Machine-learning estimates, not calculations

With ML-HSE06, we obtain for the O interstitial paired with one Ag atom in place of a host Si atom at nearest-neighbour distance in Si-I a stabilization energy of the pair in Ag_Si(0) + O_i(0) → Ag_Si–O_i(0) of 0.5 eV.
With surrogate HSE06, we obtain for Si replacing a Hf atom paired with a Li_i interstitial in monoclinic HfO2 a complex binding energy, Si_Hf(-1) + Li_i(+1) → Si_Hf–Li_i(0) of 1.08 eV.
Calculations on Mn replacing a Zr atom next to W on the Zr site in monoclinic ZrO2 with surrogate HSE06 yield a complex binding energy, Mn_Zr(-2) + W_Zr(+1) → Mn_Zr–W_Zr(-1) of 0.65 eV.
Calculations on Ca on Ga's site next to interstitial C in wurtzite GaN with ML-HSE06 yield a binding energy of the pair in charge state -1 of 0.59 eV.